These calculated values have been blurred a little, so none is exact

HfO2 [Pca21], Y on Hf's site next to interstitial H
functional: approximate HSE06
remark: the host may rearrange around Y_Hf(+1)
binding energy of the complex (energy released on pairing) for Fermi level at the host's own trapped hole's level: 0.02 eV

wurtzite GaN [P63mc], P-on-N substitution paired with interstitial N
functional: approximate HSE06
remark: P_N–N_i(+5) has rearranged away from the named sites; P_N–N_i(+5) may not be converged; the host may rearrange around P_N–N_i(+5)
binding energy of the complex (energy released on pairing) for Fermi energy at the valence band edge: 3.64 eV

rhombohedral LaAlO3 [R-3c], Ca-on-La substitution paired with the H interstitial
functional: approximate HSE06
(+/0) CTL above the VBM: 0.44 eV

β-Ga2O3, Ca-on-Ga substitution paired with a Sn-on-Ga substitution
functional: approximate HSE06
(+/0) CTL above the VBM: 0.99 eV